Estimated by a model fitted to DFT

At the estimated r2SCAN+rVV10 level, Hf2Si(001) [I4/mcm] on ZnF2(100) [P4_2/mnm] (remark: this method failed a lab check: work of separation) shows an interface separation energy of 2.74 J/m^2. According to estimated r2SCAN+rVV10, HfH2(112) [I4/mmm] on RbHoS2(10-11) [R-3m] (remark: this method failed a lab check: work of separation) has an interface separation energy of 1.1 J/m^2. At the estimated r2SCAN+rVV10 level, TiRe(111) [Pm-3m] on Mg2Si(111) [Fm-3m] (remark: this method failed a lab check: work of separation) shows an interface separation energy of 3.79 J/m^2. According to estimated r2SCAN+rVV10, Ti2AlC(0001) [P6_3/mmc] on ZnTe(100) [F-43m] (remark: this method failed a lab check: work of separation) has an interface separation energy of 2.47 J/m^2. According to estimated r2SCAN+rVV10, Hf2Ge(112) [I4/mcm] on B6As(0001) [R-3m] (remark: this method failed a lab check: work of separation) has an interface separation energy of 3.94 J/m^2. At the estimated r2SCAN+rVV10 level, GaS(0001) [P6_3/mmc] on RbDyO2(0001) [R-3m] shows an interface separation energy of 0.22 J/m^2. According to estimated r2SCAN+rVV10, Ni(001) on InTaO4(010) (wolframite structure) (remark: this method failed a lab check: a work of adhesion's change between two substrates) has a work of interfacial separation per unit area of 1.94 J/m^2. According to estimated r2SCAN+rVV10, Ni3Se2(01-12) [R32] on InP(110) [F-43m] (remark: this method failed a lab check: work of separation) has an interface separation energy of 1.36 J/m^2. According to estimated r2SCAN+rVV10, Al(100) [Fm-3m] on PbS(100) [Fm-3m] (remark: this method failed a lab check: work of separation) has an interface separation energy of 0.79 J/m^2. At the estimated r2SCAN+rVV10 level, Ir4Si5(001) [P2_1/m] on TiIr3(110) [Pm-3m] shows an interface separation energy of 5.13 J/m^2. According to estimated r2SCAN+rVV10, V3B4(001) [Immm] on Ca(100) [Fm-3m] has an interface separation energy of 1.69 J/m^2. According to estimated r2SCAN+rVV10, LiCl(100) [Fm-3m] on SrCO3(101) [Pnma] has an interface separation energy of 0.39 J/m^2. According to estimated r2SCAN+rVV10, Si2N2O(100) [Cmc2_1] on MgI2(0001) [P-3m1] has an interface separation energy of 0.22 J/m^2. According to estimated r2SCAN+rVV10, HoRh(110) [Pm-3m] on AlGaAs2(112) [P-4m2] [zincblende (110)] (remark: this method failed a lab check: work of separation) has an interface separation energy of 2.11 J/m^2. At the estimated r2SCAN+rVV10 level, Ru(10-10) [P6_3/mmc] on BiTi8O7(010) [Cmmm] shows an interface separation energy of 3.67 J/m^2. According to estimated r2SCAN+rVV10, FeNi3(100) [Pm-3m] on SrO(100) [Fm-3m] (remark: this method failed a lab check: work of separation) has an interface separation energy of 1.2 J/m^2. According to estimated r2SCAN+rVV10, TaMoN(001) [P4/nmm] on Co(0001) [P6_3/mmc] has an interface separation energy of 2.25 J/m^2. According to estimated r2SCAN+rVV10, RuAl(100) [Pm-3m] on Rb2HgO2(001) [I4/mmm] (remark: this method failed a lab check: work of separation) has an interface separation energy of 0.48 J/m^2. According to estimated r2SCAN+rVV10, Sr2In2O5(100) [Ima2] on BiOBr(001) [P4/nmm] has an interface separation energy of 0.46 J/m^2. At the estimated r2SCAN+rVV10 level, Ta2B(211) [I4/mcm] on Mg3NF3(100) [Pm-3m] (remark: this method failed a lab check: work of separation) shows an interface separation energy of 1.5 J/m^2. According to estimated r2SCAN+rVV10, P63/mmc Co(0001) on P63/mmc LaSeF(0001) (remark: this method failed a lab check: work of separation) has an interface separation energy of 0.99 J/m^2. According to estimated r2SCAN+rVV10, the Fe(110)/N-ended Ta2N(11−21) interface (remark: this method has passed no lab check, and failed one on pairs that react) has a work of interfacial separation per unit area of 3.25 J/m^2. At the estimated r2SCAN+rVV10 level, Zr5Al3C(0001) [P6_3/mcm] on Xe(111) [Fm-3m] (remark: this method failed a lab check: work of separation) shows an interface separation energy of 0.27 J/m^2. At the estimated r2SCAN+rVV10 level, PdSb2(100) [Pa-3] on GdSb(100) [Fm-3m] shows an interface separation energy of 1.35 J/m^2.